Surrogate-model predictions

## Ti3B4 (001)/Rb2PtS2 (001) interface
surrogate r²SCAN+rVV10 results
remark: this method failed a lab check: work of separation
W_sep: 0.3 J m-2

## PdHg (110)/Sr2Nb2O7 (010) interface
surrogate r²SCAN+rVV10 results
remark: this method failed a lab check: work of separation
W_sep: 0.5 J m-2

## W2C (111)/Li (110) interface
surrogate r²SCAN+rVV10 results
W_sep: 2.7 J m-2

## In (001)/MoP (0001) interface
surrogate r²SCAN+rVV10 results
W_sep: 3.2 J m-2